{"compound": "ordered MgSe0.2S0.8", "space_group": "C2/m", "system": "F_Se center", "method": "ML-DD-RSH-CAM", "remark": "further charges may be stable", "transition level above valence band (+1/0) [eV]": 3.74}
{"compound": "CdSbP", "space_group": "C2", "system": "H_i center", "method": "ML-DD-RSH-CAM", "remark": "further charges may be stable", "transition level above valence band (+1/0) [eV]": 0.66}
{"compound": "NiCo2O4", "space_group": "Pnma", "system": "La on Ni's site", "method": "ML-DD-RSH-CAM", "remark": "further charges may be stable", "transition level above valence band (+1/0) [eV]": 2.92}
{"compound": "BaAsSe3", "space_group": "P21/c", "system": "Se vacancy", "method": "ML-r2SCAN+rVV10 with HSE06 band edges", "remark": "further charges may be stable", "transition level above valence band (+1/0) [eV]": 0.22}
{"compound": "BN", "space_group": "P63/mmc", "system": "C_N center", "method": "ML-HSE06", "remark": "further charges may be stable", "transition level above valence band (+1/0) [eV]": 0.07}
{"compound": "ordered Ga0.5Al1.5O3", "space_group": "P-1", "system": "In_Ga center", "method": "ML-r2SCAN with HSE06 band edges", "remark": "further charges may be stable", "transition level above valence band (+1/0) [eV]": 0.74}
{"compound": "NaCuIn2Te4", "space_group": "I-42m", "system": "In on Cu's site", "method": "ML-r2SCAN+rVV10 with HSE06 band edges", "remark": "further charges may be stable", "transition level above valence band (+1/0) [eV]": 0.95}
{"compound": "La2MgGeO6", "space_group": "R-3", "system": "Eu_La center", "method": "ML-HSE06", "remark": "further charges may be stable", "transition level above valence band (+1/0) [eV]": 0.76}
{"compound": "Ba2Hf7O16", "space_group": "R-3", "system": "vanadium substitutional on Hf", "method": "ML-r2SCAN with HSE06 band edges", "remark": "further charges may be stable", "transition level above valence band (+1/0) [eV]": 2.42}
{"compound": "PoPtCdSiSe4", "space_group": "I-4", "system": "Sb_Si center", "method": "ML-HSE06", "remark": "further charges may be stable", "transition level above valence band (+1/0) [eV]": 0.86}
{"compound": "ordered Al0.25In0.25Ga0.5As", "space_group": "P-3m1", "system": "Si_Ga center", "method": "ML-r2SCAN+rVV10 with HSE06 band edges", "remark": "further charges may be stable", "transition level above valence band (+1/0) [eV]": 0.95}
{"compound": "ordered In0.5Al0.5Sb", "space_group": "R3m", "system": "W_Sb center", "method": "ML-HSE06", "remark": "further charges may be stable", "transition level above valence band (+1/0) [eV]": 0.06}